compound & space group & theory & remark & top optical phonon [cm⁻¹] \\
\hline
orthorhombic AuSn$_3$Y$_2$ & Fmmm & ML-r²SCAN & without LO-TO splitting & 195 \\
orthorhombic O$_7$RuSb$_3$ & Amm2 & ML-r²SCAN & without LO-TO splitting & 747 \\
orthorhombic Li$_2$O$_5$Si$_2$ & Ccc2 & ML-r²SCAN & without LO-TO splitting & 1156 \\
PrH2O2F & P21/m & ML-r²SCAN & without LO-TO splitting & 3775 \\
cubic Ba$_2$O$_6$TaW & Fm$\bar{3}$m & ML-r2SCAN+U & without LO-TO splitting & 774 \\
monoclinic CaO$_3$V & P2$_1$/c & ML-r2SCAN+U & without LO-TO splitting & 768 \\
rhombohedral Be$_2$N$_2$Ni$_3$O$_2$ & R$\bar{3}$m & ML-HSE & without LO-TO splitting & 946 \\
monoclinic CdNa$_2$O$_6$Pt$_2$ & C2/m & ML-r2SCAN+U & without LO-TO splitting & 567 \\
triclinic FrLi$_4$NbO$_5$ & P$\bar{1}$ & ML-r²SCAN & without LO-TO splitting & 785 \\
Ca5Si10GeN18 & P21/m & ML-r²SCAN & without LO-TO splitting & 1117 \\
monoclinic F$_7$Ni$_2$Sn & C2/c & ML-r²SCAN & without LO-TO splitting & 560 \\
monoclinic CrO$_9$Ra$_3$Zr$_2$ & C2/m & ML-r2SCAN+U & without LO-TO splitting & 757 \\
Cu5NiGe2Se3O8 & P312 & ML-r²SCAN & without LO-TO splitting & 713 \\
monoclinic LiO$_5$SiTa & C2/c & ML-r²SCAN & without LO-TO splitting & 1060 \\
triclinic Bi$_2$O$_{10}$Pb$_3$S$_2$Si$_3$ & P$\bar{1}$ & ML-r²SCAN & without LO-TO splitting & 1006 \\
triclinic Mn$_2$O$_{15}$SnTlV$_4$ & P$\bar{1}$ & ML-r2SCAN+U & without LO-TO splitting & 957 \\
cubic Al$_2$CaO$_4$ & Fd$\bar{3}$m & ML-r²SCAN & without LO-TO splitting & 771 \\
BaIn2(P2O7)2 & P-1 & ML-r2SCAN+U & without LO-TO splitting & 1232 \\
rhombohedral Cr$_2$H$_6$KO$_{14}$Sc$_3$ & R$\bar{3}$m & ML-r2SCANh & without LO-TO splitting & 3674 \\
monoclinic KNbNd$_2$O$_6$ & C2/m & ML-r²SCAN & without LO-TO splitting & 791 \\
tetragonal Cu$_2$Na$_4$S$_3$ & I4$_1$/a & ML-r2SCAN+rVV10 & without LO-TO splitting & 392 \\
monoclinic Al$_3$Ge$_6$Mn$_2$Ni$_2$Pd$_3$ & P2$_1$/c & ML-r²SCAN & without LO-TO splitting & 326 \\
NaLi3In8Sb4O24 & R3 & ML-r2SCAN+U & without LO-TO splitting & 718 \\
monoclinic Na$_2$Pb$_2$S$_6$U & C2/m & ML-r2SCAN+rVV10 & without LO-TO splitting & 324 \\